Estimates from a network trained on simulations for real and hypothetical materials (not first-principles results)

ML-r2SCAN+rVV10 gives amorphous Si93La7 oxynitride with 59% N (remark: a learned potential made the glass) a tensile modulus of 167 GPa.
ML-r2SCAN+rVV10 gives a-B₀.₉₂Y₀.₀₈O₁.₅ (remark: a learned potential made the glass) a tensile modulus of 44 GPa.
ML-r2SCAN+rVV10 gives a-Ta₀.₇₁La₀.₂₉O₂.₂₁ (remark: a learned potential made the glass) a tensile modulus of 85 GPa.
ML-r2SCAN+rVV10 predicts that a-Ta₀.₅₃Zr₀.₂₅Hf₀.₂₂O₂.₂₆₅ (remark: a learned potential made the glass) has a tensile modulus of 113 GPa.